Predictions of a model fitted to DFT (not calculations).

Ba3Ag4Ge2 (001) surface (C2/m); an ML model of the study of adsorption in HSE06 (starting from r2SCAN+rVV10's structures); H adsorption energy (HSE06): -0.41 eV